| Crystal | Space group | Case | Theory | Result |
|---|---|---|---|---|
| MnAl<sub>2</sub>O<sub>4</sub> | No. 82 | at a temperature of 300 K | ML-r²SCAN+rVV10 | isotopically pure lattice thermal conductivity 12.2 W/(m K) |
| KSrVO<sub>4</sub> | No. 14 | temperature: 300 | ML-r2SCAN | mean lattice thermal conductivity with one isotope of each element at 300 K by the Boltzmann equation in r2SCAN 1.01 W/(m K) |
| MgSi(PO<sub>4</sub>)<sub>2</sub> | No. 15 | at a temperature of 300 K | ML-r2SCAN | isotopically pure lattice thermal conductivity 7.3 W/(m K) |
| Be<sub>3</sub>VTe<sub>2</sub>Se<sub>2</sub> | No. 35 | - | ML-r²SCAN+rVV10 | mean lattice thermal conductivity with one isotope of each element at 300 K by the Boltzmann equation in r2SCAN 24.3 W/(m K) |
| antifluorite Na<sub>2</sub>O | - | temperature: 300 | ML-r2SCAN | mean lattice thermal conductivity with one isotope of each element at 300 K by the Boltzmann equation in r2SCAN 10.2 W/(m K) |
| C<sub>14</sub>H<sub>6</sub>N<sub>2</sub>O<sub>4</sub> | No. 7 | at a temperature of 300 K | ML-r2SCAN | isotopically pure lattice thermal conductivity 1.86 W/(m K) |
| TeP<sub>8</sub>Se<sub>8</sub>O<sub>3</sub> | No. 2 | - | ML-r2SCAN | mean lattice thermal conductivity with one isotope of each element at 300 K by the Boltzmann equation in r2SCAN 1.01 W/(m K) |
| Mg2BeNb2O8 | Cc | at 300 K | ML-r²SCAN+U | isotopically pure lattice thermal conductivity 5.2 W/(m K) |
| Cs<sub>2</sub>YAsCO<sub>6</sub> | No. 14 | at a temperature of 300 K | ML-r2SCAN | isotopically pure lattice thermal conductivity 0.78 W/(m K) |
| K<sub>2</sub>NaMnF<sub>6</sub> | No. 12 | at a temperature of 300 K | ML-r²SCAN+U | isotopically pure lattice thermal conductivity 1.14 W/(m K) |
| Sc<sub>10</sub>V<sub>4</sub>O<sub>25</sub> | No. 82 | at a temperature of 300 K | ML-r2SCAN | isotopically pure lattice thermal conductivity 1.83 W/(m K) |
| Ca<sub>2</sub>AlTl<sub>2</sub>InS<sub>8</sub> | No. 216 | at a temperature of 300 K | ML-r2SCAN | isotopically pure lattice thermal conductivity 1.34 W/(m K) |